Estimated by a model fitted to DFT

Compound & Space group & Case & Method & Result \\
\hline
rutile SnO2 & - & nearest-neighbour pair of an interstitial Li atom and one N atom in an interstitial position & ML-estimated HSE06 & binding energy for all-neutral constituents 1.51 eV \\
zinc-blende SiGe & F-43m & one S atom in place of a host Si atom and Se substituting for Si on neighbouring sites, an ordered alloy & ML-HSE06 & binding energy (attraction positive) for S_Si(0) + Se_Si(+1) → S_Si–Se_Si(+1) 0.53 eV \\
wurtzite AlN & P63mc & 1NN complex of the N monovacancy with a single C interstitial & surrogate HSE06 & binding energy for all-neutral constituents 3.65 eV \\
4H-SiC & - & Bi_Si-Pt_C pair & ML-estimated HSE06 & E_B (neutral) 1.52 eV \\
zinc-blende InP & - & complex of a nitrogen atom occupying a phosphorus site and an extra, interstitial nickel atom & ML-estimated HSE06 & binding energy (positive if they attract) (between neutral defects) 0.3 eV \\
α-Al2O3 & R-3c & Lu replacing an Al atom next to a Fe interstitial & ML-estimated HSE06 & binding energy (positive if they attract) (Lu_Al(0) + Fe_i(+1) → Lu_Al–Fe_i(+1)) 0.24 eV \\
α-quartz SiO2 & - & Ca-on-Si substitution paired with the O_i defect at nearest-neighbour distance & ML-estimated HSE06 & complex binding energy with E_F at mid-gap 1.36 eV \\
bulk 2H-MoS2 & - & 1NN complex of the Al-on-Mo substitution with the Si_Mo substitutional defect & estimated HSE06 & equilibrium binding energy at the conduction band's bottom -1.17 eV \\
zircon, ZrSiO4 & - & La_Zr substitution beside a C atom occupying an O site & surrogate HSE06 & binding energy associated with C_O(+6) + La_Zr(-1) → C_O–La_Zr(+5) 2.31 eV \\
β-Ga2O3 & - & Zr atom occupying a Ga site beside a Sb_Ga substitution & ML-estimated HSE06 & binding energy (positive if they attract) (Sb_Ga(+2) + Zr_Ga(+1) → Sb_Ga–Zr_Ga(+3)) -0.65 eV \\
bixbyite In2O3 & - & Be atom at an interstitial site next to an extra, interstitial Mn atom & surrogate HSE06 & energy released by the reaction Be_i(+2) + Mn_i(0) → Be_i–Mn_i(+2) 0.28 eV \\
monoclinic ZrO2 & P21/c & extra O atom between lattice sites immediately neighbouring Mg at a site normally held by Zr & surrogate HSE06 & stabilization energy of the pair in Mg_Zr(-2) + O_i(-2) → Mg_Zr–O_i(-4) -0.42 eV \\
wurtzite GaN & P63mc & nearest-neighbor pair of interstitial Co and an Y atom occupying a Ga site & ML-HSE06 & complex binding energy for total charge +3 0.22 eV \\
zinc-blende GaAs & F-43m & extra, interstitial C atom beside S substituting for As & surrogate HSE06 & binding energy associated with S_As(+1) + C_i(-1) + e⁻ → S_As–C_i(-1) 1.02 eV \\
h-BN & - & F_N substitution next to Zr on the B site & surrogate HSE06 & energy lowering upon pairing, F_N(-1) + Zr_B(-1) → F_N–Zr_B(-2) 3.46 eV \\
rutile TiO2 & P42/mnm & Sc on Ti's site next to interstitial Ni & estimated HSE06 & charge-conserving binding energy for Sc_Ti(-1) + Ni_i(+2) → Sc_Ti–Ni_i(+1) 0.2 eV \\
diamond & - & single Ca atom replacing C immediately neighbouring a single Sb atom replacing C & ML-HSE06 & complex binding energy, Ca_C(-1) + Sb_C(+1) → Ca_C–Sb_C(0) 3.12 eV \\
InGaZnO4 & P2/m & niobium on the gallium site next to a W_Zn substitution, an ordered alloy & ML-predicted HSE06 & binding energy (positive if they attract) (Nb_Ga(+2) + W_Zn(+1) + e⁻ → Nb_Ga–W_Zn(+2)) -0.16 eV \\
2H-WS2 & - & Cr atom at an interstitial site beside Cl at a S site & ML-predicted HSE06 & energy gain upon Cl_S(0) + Cr_i(0) → Cl_S–Cr_i(0) 0.48 eV \\
Hf0.5Zr0.5O2 in hafnia's polar orthorhombic form, with Hf and Zr in alternate (001) planes & - & complex of a Ga atom occupying a Hf site and substitutional In on the Zr sublattice & surrogate HSE06 & binding energy (attraction positive) for Ga_Hf(0) + In_Zr(0) → Ga_Hf–In_Zr(0) 0.81 eV \\
hafnon (HfSiO4) & - & Cu on Si's site next to Sr on Hf's site & ML-predicted HSE06 & pair binding energy at total charge -3 -0.13 eV \\
c-Si & - & one As atom in place of a host Si atom directly beside an extra Co atom between lattice sites & surrogate HSE06 & binding energy (positive if they attract) (As_Si(+1) + Co_i(0) → As_Si–Co_i(+1)) -0.08 eV \\
hexagonal La2O3 & - & substitutional As on the La sublattice paired with Cl substituting for O & ML-predicted HSE06 & binding energy with pair and constituents neutral 1.98 eV \\
monoclinic HfO2 & - & interstitial Fe next to interstitial H & ML-HSE06 & fixed-charge binding energy (q = -3) -0.01 eV \\
sphalerite (ZnS) & - & Ni_Zn-W_Zn pair & estimated HSE06 & binding energy (positive if they attract) (between neutral defects) 0.41 eV \\
In0.5Ga0.5As, with In and Ga in alternate (001) planes (the real alloy is mostly random) & - & F_As-F_As complex & ML-predicted HSE06 & binding energy (Fermi level at the conduction band's bottom) 0.99 eV \\
rock-salt MgO & - & Lu_Mg-O_Mg pair & ML-predicted HSE06 & binding energy, neutral complex from neutral partners 3.14 eV \\
B4 ZnO & - & Ta_Zn-Zn_i pair & estimated HSE06 & binding energy with pair and constituents neutral 0.11 eV \\
cuprite (Cu2O) & - & Sn_Cu substitutional defect as a nearest neighbour of an extra H atom between lattice sites & estimated HSE06 & energy released by the reaction Sn_Cu(+1) + H_i(-1) → Sn_Cu–H_i(0) 1.1 eV \\
rhombohedral LaAlO3 & - & Sr_La substitutional defect directly beside one Ti atom in place of a host Al atom & ML-HSE06 & binding energy when E_F lies at mid-gap 0.19 eV \\
zinc-blende GaP & - & substitutional Zr on the Ga site as a nearest neighbour of an empty P lattice site & ML-estimated HSE06 & binding energy of the pair in charge state -2 2.17 eV \\
zinc-blende BAs & - & Hf on B's site next to S on As's site & estimated HSE06 & charge-conserving binding energy for Hf_B(+1) + S_As(+1) → Hf_B–S_As(+2) -0.12 eV \\